| crystal | space group | theory | zone-center wavenumber νLO of the highest longitudinal mode [cm⁻¹] |
|---|---|---|---|
| CuSiGaSe | R3m | ML-r2SCAN meta-GGA | 427 |
| KMoO(PO4)Cl | P4/nmm | ML-r2SCAN+U | 1188 |
| W2Gd2Ca4O13 | Cm | ML-r2SCAN meta-GGA | 850 |
| BiOF (bismuth oxyfluoride) | Pmn2_1 | ML-r2SCAN+U | 587 |
| Ca3HgTi4O12 | P4_2mc | ML-r2SCAN meta-GGA | 851 |
| Li3NbSe2S2 | Cmm2 | ML-r2SCAN meta-GGA | 478 |
| Sr5Dy8Zn4O21 | I4/m | ML-r2SCAN meta-GGA | 621 |
| Ag2MgGeSe4 | I-42m | ML-r2SCAN+rVV10 | 311 |
| SrYAgSe3 | Cmcm | ML-r2SCAN+rVV10 | 217 |
| AgZn2InTe4 | I-42m | ML-r2SCAN+rVV10 | 195 |
| RaLa2ZnTe5 | I4/mcm | ML-r2SCAN meta-GGA | 199 |
| K3Y2P12F45 | I4/m | ML-r2SCAN meta-GGA | 873 |
| KBe2Zn2SbO7 | C2/m | ML-r2SCAN meta-GGA | 994 |
| CaZn2WO6 | P2_1 | ML-r2SCAN meta-GGA | 849 |
| SrNi2CuF8 | P-1 | ML-r2SCAN meta-GGA | 556 |
| KNaLaTaO5 | P4/nmm | ML-r2SCAN meta-GGA | 849 |
| SnS (tin monosulfide) | P2_12_12_1 | ML-r2SCAN+rVV10 | 304 |
| RbYZnTe3 | Cmcm | ML-r2SCAN+rVV10 | 207 |
| Sr3Mg3Mn2O8 | Pm-3m | ML-r2SCAN+U | 646 |
| HfOTe | P4/nmm | ML-r2SCAN meta-GGA | 610 |
| GaTiO3 | R-3 | ML-r2SCAN+U | 707 |
| Y2In2GeS8 | Cmc21 | ML-r2SCAN meta-GGA | 431 |
| KTaS2 | P6_3/mmc | ML-r2SCAN meta-GGA | 386 |
| NaInP4O12 | C2/c | ML-r2SCAN meta-GGA | 1358 |